Approximate values from a learned model:

Calculations on CdHf2 (P-3m1) with ML-r2SCAN+D4 yield a modulus of rigidity (G) of 47 GPa.
With ML-r2SCAN+rVV10, we obtain for 65.8SiO2–28.2Al2O3–6La2O3 glass (mol%) (remark: a learned potential made the glass) a dens. of 3.0 g cm⁻³.
With ML-r²SCAN, we obtain for amorphous Nb0.2Ge0.28Te0.15S0.37 (remark: a learned potential made the glass) a zero-frequency dielectric constant of 18.
With ML-r2SCAN+rVV10 with HSE06 band edges, we obtain for single-layer BiOBr in contact with VTe2 (remark: this method failed a lab check) an n-type Schottky barrier of 0.0 eV.
Calculations on ordered CdS0.8Se0.2 (I-4) with ML-r2SCAN+rVV10, without spin-orbit coupling, averaged at 300 K, over all directions yield a direction-averaged hole mass of 1.0 m_e.
Calculations on the tetragonal La2O2Te(101)/orthorhombic CaSO4(001) interface with ML-r2SCAN+rVV10 (remark: this method failed a lab check) yield a work per unit area to separate the interface into two free surfaces of 0.5 J/m².
With ML-r²SCAN, we obtain for a neutral Se vacancy in HgMoSe2 (P-6m2) (selenium-rich environment) an energy of formation of 2.9 eV.
Calculations on NiPd6Al (P-3) with ML-r²SCAN yield a formation energy from the elements of -0.3 eV atom⁻¹.
Calculations on the Cs2RbRh3F12(11-20) surface (R-3m) with ML-r²SCAN yield an ionization potential (IP) of 5.7 eV.
With ML-r²SCAN, we obtain for crystalline V3ScN4 in contact with amorphous ZrO2 (remark: a learned potential made the glass; this method failed a lab check) an effective gate work function φ_m,eff of 3.8 eV.
With ML-r²SCAN, we obtain for the (114) surface of Cu13Al3 (P4/mmm) a work function φ of 4.9 eV.
With ML-r²SCAN, we obtain for Hf13Mo3N16 (R3m) a modulus of rigidity (G) of 166 GPa.
With ML-r2SCAN+rVV10, we obtain for amorphous Al0.62Ga0.24Nb0.14O1.64 (remark: a learned potential made the glass) a Young modulus of 135 GPa.
Calculations on single-layer GeSe in contact with TiC(100) with ML-r2SCAN+rVV10 yield an unrelaxed interfacial cleavage energy of 0.9 J/m².
Calculations on cubic MgSe(100) contacted by fcc Pd(100) with ML-r2SCAN+rVV10 with HSE06 band edges (remark: this method failed a lab check) yield an n-type Schottky barrier of 0.6 eV.
With ML-r²SCAN, we obtain for Cs2Y4Cu4S9 (C2/m) a modulus of rigidity (G) of 33 GPa.